# Neural-network predictions (not calculations)

Calculations on a neutral Sc vacancy in Sc4TaRu5 (R-3m) (μ_Sc at the Sc-rich limit) with ML-DFT (r2SCAN) yield a ΔEf of 4.31 eV.